Formula, Method, Remark, Electron barrier [eV]
GaN–amorphous Dy0.8Nd0.2O1.29N0.14 interface, ML-r2SCAN with hybrid band edges, a learned potential made the glass; this method failed a lab check; 4f levels left out, 1.24
ML MoSe2–amorphous Sn0.7Sm0.3O1.85 interface, ML-r2SCAN with hybrid band edges, a learned potential made the glass; this method failed a lab check; 4f levels left out, -0.53
GaN–amorphous Tm0.8Al0.2O1.5 interface, ML-r2SCAN with hybrid band edges, a learned potential made the glass; this method failed a lab check; 4f levels left out, 1.61
amorphous Sc0.7Si0.3O1.41N0.16 on GaN, ML-r2SCAN with hybrid band edges, a learned potential made the glass; this method failed a lab check, 2.29